Machine-learning estimates, not calculations

ML-estimated HSE06 run on bulk 2H-MoS2, Ba occupying one Mo site paired with N at a site normally held by S at nearest-neighbour distance finished: energy released by the reaction Ba_Mo(-1) + N_S(-1) → Ba_Mo–N_S(-2) = 0.41 eV
ML-HSE06 run on HfZrO4 (space group Pc), nitrogen at an oxygen site paired with an O_i interstitial, an ordered alloy finished: reaction energy gain for N_O(+5) + O_i(0) → N_O–O_i(+5) = 2.27 eV